Q: What does ML-r2SCAN give for VPd3Co4 (Pmmm, No. 47)?
A: The crystal density is 9.9 g/cm3.

Q: What does ML-r2SCAN+rVV10 give for Sr4TeSeS2 (P2/m, No. 10)?
A: The largest gap in the vibrational density of states (VDOS) is 0 cm^-1.